Machine-learning estimates for materials that may not exist

- ZrCrMnO$_{7}$ (P$\bar{3}$1c): ML-r²SCAN+U+rVV10 estimated band gap with spin-orbit coupling 2.29 eV
- LaGd3Bi3O11 (R-3): ML-r²SCAN highest plasma frequency 1.18 eV